Within ML-r²SCAN, HfMgZr12ScGa (Pmn21, no. 31) is found to have a ΔE_f of -0.05 eV atom⁻¹.